Estimates from a network trained on simulations for known or invented materials.

Calculations on TiV2O7 in P1 with ML-r2SCAN yield an average LTC at 300 K excluding isotope scattering, from r2SCAN Boltzmann transport calculations of 2.9 W/m-K.

Calculations on Nd2ZnTiO6 in P1 (at a temperature of 300 K) with ML-r²SCAN+U yield an isotopically pure κph of 3.2 W/m-K.

With ML-r2SCAN, we obtain for LaS2 in C2/m (temperature: 300) an average LTC at 300 K excluding isotope scattering, from r2SCAN Boltzmann transport calculations of 5 W/m-K.

Calculations on lanthanum ferroborate (LaFe3(BO3)4) in P-42_1m (at a temperature of 300 K) with ML-r2SCAN yield an isotopically pure κph of 6 W/m-K.

With ML-r²SCAN+rVV10, we obtain for ScAsS3 in Pnma (at 300 K) an isotopically pure κph of 4 W/m-K.

With ML-r2SCAN, we obtain for Cs2Rb2Mg3SiH14 in R-3 (at a temperature of 300 K) an isotopically pure κph of 3.0 W/m-K.

With ML-r2SCAN, we obtain for Cu3Au3Ta2Te8 in R3m (temperature: 300) an average LTC at 300 K excluding isotope scattering, from r2SCAN Boltzmann transport calculations of 1.5 W/m-K.

Calculations on KBa2BiF8 in I4/mmm with ML-r2SCAN yield an average LTC at 300 K excluding isotope scattering, from r2SCAN Boltzmann transport calculations of 1.9 W/m-K.

With ML-r²SCAN+rVV10, we obtain for Ca21Si14HgAs30 in R-3c (at a temperature of 300 K) an isotopically pure κph of 1.5 W/m-K.

Calculations on Rb2Ni3Se4 in Fddd with ML-r²SCAN+rVV10 yield an average LTC at 300 K excluding isotope scattering, from r2SCAN Boltzmann transport calculations of 1.8 W/m-K.

With ML-r²SCAN+rVV10, we obtain for MgGeAsP in I2_12_12_1 (at a temperature of 300 K) an isotopically pure κph of 15 W/m-K.

Calculations on BaSrCa4In4As8 in R3m (at a temperature of 300 K) with ML-r²SCAN+rVV10 yield an isotopically pure κph of 1.8 W/m-K.

With ML-r2SCAN, we obtain for Cu2InBSe4 in I-4 (at a temperature of 300 K) an isotopically pure κph of 3 W/m-K.

With ML-r2SCAN, we obtain for ScNbRh2Bi2 in Pmn2_1 (temperature: 300) an average LTC at 300 K excluding isotope scattering, from r2SCAN Boltzmann transport calculations of 8 W/m-K.

Calculations on Ba2SrUO6 in P2_1/c (at a temperature of 300 K) with ML-r2SCAN yield an isotopically pure κph of 1.6 W/m-K.

With ML-r2SCAN, we obtain for Cd5Se4S in I-4 (temperature: 300) an average LTC at 300 K excluding isotope scattering, from r2SCAN Boltzmann transport calculations of 7 W/m-K.

With ML-r²SCAN+rVV10, we obtain for BaErNaSe3 in Cmcm (at a temperature of 300 K) an isotopically pure κph of 2.1 W/m-K.

With ML-r²SCAN+rVV10, we obtain for Bi2Te2Se in R-3m an average LTC at 300 K excluding isotope scattering, from r2SCAN Boltzmann transport calculations of 2.0 W/m-K.

Calculations on Tl2CdGeS4 in I-42m with ML-r2SCAN yield an average LTC at 300 K excluding isotope scattering, from r2SCAN Boltzmann transport calculations of 0.6 W/m-K.

Calculations on manganese(II) orthosilicate (Mn2SiO4) in I-42d (at a temperature of 300 K) with ML-r2SCAN yield an isotopically pure κph of 6 W/m-K.

With ML-r2SCAN, we obtain for InF3 in Fd-3m (temperature: 300) an average LTC at 300 K excluding isotope scattering, from r2SCAN Boltzmann transport calculations of 3 W/m-K.

Calculations on Cs4IrS4 in C2/m (at a temperature of 300 K) with ML-r2SCAN yield an isotopically pure κph of 0.6 W/m-K.

With ML-r2SCAN, we obtain for Sr4MgSi2N6 in Fddd (at a temperature of 300 K) an isotopically pure κph of 4 W/m-K.

With ML-r2SCAN, we obtain for K5Na15Ta4O20 in P2_1/m an average LTC at 300 K excluding isotope scattering, from r2SCAN Boltzmann transport calculations of 1.5 W/m-K.